Predictions of a model fitted to DFT for materials that may not exist.

With ML-r2SCAN+rVV10, we obtain for Cu2Ni3S4 [P321] an ωp of 1.8 eV.

With ML-r2SCAN meta-GGA, we obtain for Y3Sc8Ag7Ir2 [P-1] an ωp of 2.1 eV.

With ML-r2SCAN with HSE06's shift, we obtain for a-Hf0.79Al0.13In0.08O1.9 (remark: a learned potential made the glass; this method failed a lab check) an estimated Tauc gap of 5.2 eV.

With ML-r2SCAN+rVV10, we obtain for a film of Al (001) on CeO2 (110) (remark: this method failed a lab check) a W_sep of 2.1 J m⁻².

Calculations on InGa2AlSb4 [P-42m] with ML-r2SCAN+rVV10 yield an estimated energy gap of 0.5 eV.

Calculations on the (0001) face of K2Al2O(GaO3)2 [P-31c] with ML-r2SCAN meta-GGA yield an ionization potential (IP) of 4.9 eV.

Calculations on CuInSnSe4 [Imma] with ML-r2SCAN+rVV10 yield a shear modulus G of 27 GPa.

With ML-r2SCAN meta-GGA, we obtain for the (211) face of BaSr2RhBO2N [P4/nmm] a ΔE_ads(CO) at the r²SCAN level of -1.9 eV.

Calculations on ordered RbBr0.2Cl0.8 [C2/m] with ML-r2SCAN+rVV10 and PBEsol+U yield a static εr of 5.0.

With ML-PBEsol+SOC, we obtain for Mn3Pt [Pm-3n] a ρ(300 K) of 66 μΩ cm.

With ML-r2SCAN meta-GGA, we obtain for Zr2IrPt [Amm2] an estimated energy gap of 0.0 eV.

With ML-r2SCAN meta-GGA, we obtain for La5Zn [C2/m] (remark: without LO-TO splitting) an ω_max(Γ) of 132 cm⁻¹.

Calculations on SrPtSi [P213] with ML-PBEsol+SOC yield a ρ(300 K) of 29 μΩ cm.

Calculations on a-P0.29Se0.71 with ML-r2SCAN with HSE06's shift (remark: a learned potential made the glass; this method failed a lab check) yield an estimated Tauc gap of 1.7 eV.

With ML-r2SCAN meta-GGA, we obtain for the (11-1) face of BaTi3O7 [P21/m] a surface energy per unit area of 0.8 J m⁻².

Calculations on AcMgB5O10 [P21/c] with ML-r2SCAN, quasi-harmonic to first order yield a mean linear thermal expansion coefficient at 300 K from r2SCAN of 6 ×10⁻⁶ K⁻¹.

With ML-r2SCAN+rVV10, we obtain for a-Y0.56Mg0.44O1.28 (remark: a learned potential made the glass) a dens. of 4.4 g cm⁻³.

Calculations on a neutral molybdenum vacancy in Zn3MoN4 [Pmn21] (molybdenum chemical potential at its upper limit) with ML-r2SCAN meta-GGA yield an energy of formation of 7.6 eV.

Calculations on Ca2Sn3HgO9 [P21/c] with ML-r2SCAN meta-GGA yield an ε∞ of 4.3.

With an ML model of the study of a defect (r2SCAN, against HSE06's band edges), we obtain for sodium at an interstitial site in Y3In7Ga6O24 [I4132] (remark: further charges may be stable) a defect formation energy for a midgap Fermi level, minimized over the allowed atomic chemical potentials of 1.0 eV.

With ML-r2SCAN+rVV10 with HSE06 band edges, we obtain for Pna21 CdP2(100) on P4/mmm K2PdCl4(001) a valence band step from the substrate to the film of 1.9 eV.

With ML-HSE06 hybrid DFT, we obtain for Zr8Se9 [Cm] an estimated energy gap of 0.0 eV.

Calculations on Y3TlB [Pm-3m] with ML-r2SCAN, quasi-harmonic to first order yield a mean linear thermal expansion coefficient at 300 K from r2SCAN of 9 ×10⁻⁶ K⁻¹.

With ML-r2SCAN with HSE06 band edges, we obtain for an iodine substitutional on sulfur in MgS [F-43m] (remark: further charges may be stable) a (+1/0) CTL above the VBM of 4.3 eV.